| compound | space group | system | functional | volumetric heat capacity at constant volume [MJ/(m³ K)] |
|---|---|---|---|---|
| monoclinic SrAl2As2 | P21/c, #14 | at 300 K | ML-r²SCAN | 1.5 |
| monoclinic Rb8Hf3Zr9Al8Cl40 | P2, #3 | at 300 K | ML-r²SCAN | 1.4 |